Estimates, from a fitted model

Columns: ML-estimated band gap E_g [eV]; ML-estimated atomic volume [Å³/atom]
Zn0.9Pd0.1Ga2Se4, 2.2 24
La2YAlO6, 5.9 13.3
HgNi(CO)4, 3.4 17.4
KZn4(BTe3)3, 1.9 28
Zn3P1.88As0.12, 1.3 18.7
NaIn4LaSe8, 1.8 27
Al0.6Ga0.4PO4, 7.5 13.1
Sc0.87Ga0.13N, 1.6 11.2
Y0.2Bi1.8Se3, 0.48 28
Y0.94K0.06Mg3As3, 1.3 23
TaSnRh, 1.4 19.2
Nd2Co4Te2W2O17, 2.6 13.2
BAsSe4, 1.7 25
Er(CrO2)3, 2.8 10.5
CuGe(GaO3)2, 3.3 11.1
Li3InSi2O7, 5.7 10.7